Machine-learning estimates, not calculations

When the 1NN complex of a single B atom replacing Zr with substitutional W on the Zr site in monoclinic ZrO2 (P21/c) is calculated with surrogate HSE06 (remark: shallow levels aren't counted), the transition level for -2/-3 relative to the VBM is 5.06 eV.

When a nearest-neighbor pair of a Be interstitial and a Be atom at an interstitial site in β-Ga2O3 is calculated with estimated HSE06 (remark: shallow levels aren't counted), the +4/+2 ionization level above the VBM is 3.21 eV.

When a complex of substitutional gallium on the aluminum site and the vanadium interstitial in alpha-aluminum oxide is calculated with surrogate HSE (remark: shallow levels aren't counted), the (−/2−) thermodynamic transition level above the valence band edge is 7.71 eV.

We ran ML-estimated HSE06 on germanium at a carbon site paired with a silicon vacancy in 3C-SiC (remark: shallow levels aren't counted) and found that its transition level above valence band (+1/0) is 0.67 eV.

When the S-on-O substitution immediately neighbouring a single Ba atom replacing Si in α-quartz SiO2 is calculated with ML-HSE06 (remark: shallow levels aren't counted), the position of the 0/-1 level above the VBM is 3.67 eV.

When the first-neighbour pair formed by a single Sc atom replacing Hf and N on the O sublattice in baddeleyite-type HfO2 is calculated with surrogate HSE06 (remark: shallow levels aren't counted), the position of the +2/+1 level above the VBM is 1.68 eV.

When Fe at an interstitial site directly beside Mn on the Ga sublattice in wurtzite GaN is calculated with ML-HSE06 (remark: shallow levels aren't counted), the +1/0 level, VBM-referenced is 1.36 eV.

We ran estimated hybrid DFT (HSE06) on a pair made of Ag on a lattice site and vanadium on a lattice site in Si (remark: shallow levels aren't counted) and found that its trap level Et − Ev (0/-) is 0.71 eV.